Estimated by a model fitted to DFT

Calculations on an I4/mmm Pt2Si (100)/I4/mmm TiAl3 (101) junction with ML-estimated r2SCAN+rVV10 yield a work of separation of 3.6 J/m². With ML-estimated r2SCAN+rVV10, we obtain for a Fm-3m Cu (100)/Fm-3m Cs2ZrCl6 (110) junction (remark: this method failed a lab check: work of separation) a work of separation of 0.3 J/m². With ML-estimated r2SCAN+rVV10, we obtain for P4/mmm TiAl(110) on Pm-3m KMgF3(110) (remark: this method failed a lab check: work of separation) a work of separation of 0.9 J/m². Calculations on a Cmcm NiB (010)/I4/mmm Sr3Ti2O7 (001) junction with ML-estimated r2SCAN+rVV10 (remark: this method failed a lab check: work of separation) yield a work of separation of 0.7 J/m². Calculations on an I4/mmm Mn2Au (110)/Aea2 Si2CN4 (100) junction with ML-estimated r2SCAN+rVV10 (remark: this method failed a lab check: work of separation) yield a work of separation of 1.5 J/m². With ML-estimated r2SCAN+rVV10, we obtain for a Pnma CuSbS2 (001)/Cmc21 ZrGeTe4 (010) junction a work of separation of 0.2 J/m². With ML-estimated r2SCAN+rVV10, we obtain for CuPd (110) bonded to Mo-terminated Mo3Si (110) (remark: this method has passed no lab check, and failed one on pairs that react) a work of separation of 4.1 J/m². With ML-estimated r2SCAN+rVV10, we obtain for Pm-3m NbRh3(100) on P2/c ScNbO4(110) (remark: this method failed a lab check: work of separation) a work of separation of 1.9 J/m². With ML-estimated r2SCAN+rVV10, we obtain for a R-3m PtCoO2 (01-12)/Pm-3m RuAl (100) junction a work of separation of 3.3 J/m². Calculations on a P63/mmc Ru (0001)/P4/mmm K2PdCl4 (001) junction with ML-estimated r2SCAN+rVV10 (remark: this method failed a lab check: work of separation) yield a work of separation of 0.3 J/m². Calculations on a Fm-3m Li2O (111)/P63mc CdSe (10-10) junction with ML-estimated r2SCAN+rVV10 yield a work of separation of 0.4 J/m². With ML-estimated r2SCAN+rVV10, we obtain for a P63/mmc Co (0001)/P-62m Pd2Si (0001) junction a work of separation of 3.6 J/m². Calculations on a P21212 Pd7Se4 (100)/Pnma Ni3B (001) junction with ML-estimated r2SCAN+rVV10 yield a work of separation of 3.5 J/m². Calculations on Ni(111) on Cu2O(111) (cuprite structure) with ML-estimated r2SCAN+rVV10 (remark: this method failed a lab check: a work of adhesion's change between two substrates) yield a work of separation of 2.4 J/m². Calculations on a Fm-3m Ni (111)/C2/c Pd5B2 (100) junction with ML-estimated r2SCAN+rVV10 yield a work of separation of 3.6 J/m². Calculations on a C2/m Al2O3 (100)/Pnma SrHfO3 (010) junction with ML-estimated r2SCAN+rVV10 yield a work of separation of 2.1 J/m². With ML-estimated r2SCAN+rVV10, we obtain for I4/mcm Ta2Ni(110) on Pnnm RuP2(101) (remark: this method failed a lab check: work of separation) a work of separation of 4.6 J/m². Calculations on P63/mmc Mg(10-11) on F-43m YNiSb(110) with ML-estimated r2SCAN+rVV10 (remark: this method failed a lab check: work of separation) yield a work of separation of 1.5 J/m². Calculations on an I4/mmm NbPd3 (101)/Pbcn Mo2C (010) junction with ML-estimated r2SCAN+rVV10 yield a work of separation of 5.6 J/m². With ML-estimated r2SCAN+rVV10, we obtain for a P21/c Pd7Se2 (001)/Fm-3m Fe3Si (110) junction a work of separation of 3.2 J/m². With ML-estimated r2SCAN+rVV10, we obtain for a Pnma Ni2Si (001)/C2/m TaTe2 (20-1) junction a work of separation of 1.2 J/m². Calculations on a Fdd2 Ba3P4 (010)/Pmn21 Cu2CdSiS4 (010) junction with ML-estimated r2SCAN+rVV10 yield a work of separation of 0.7 J/m². Calculations on Fm-3m ErAs(100) on P63mc KSnAs(10-10) with ML-estimated r2SCAN+rVV10 (remark: this method failed a lab check: work of separation) yield a work of separation of 0.7 J/m². Calculations on a P63/mmc Ta2GaC (0001)/Fdd2 Sr3P4 (100) junction with ML-estimated r2SCAN+rVV10 (remark: this method failed a lab check: work of separation) yield a work of separation of 3.3 J/m².